Output of a DFT surrogate for materials that may not exist (not calculations):

We ran ML-r²SCAN and HSE06 on Ga5Y11O24 in P1 and found that its reflectivity below the band gap is 0.094.
When monoclinic RbCd$_{2}$Br$_{5}$ in #5 is calculated with ML-r2SCAN, the reflectivity below the band gap is 0.091.
We ran ML-HSE06 on tetragonal Cs$_{2}$PdF$_{4}$ in #139 and found that its reflectivity below the band gap is 0.0418.
We ran ML-r²SCAN and r²SCAN+rVV10 on tetragonal Na$_{3}$NbSi$_{3}$Se$_{13}$ in #123 and found that its reflectivity below the band gap is 0.170.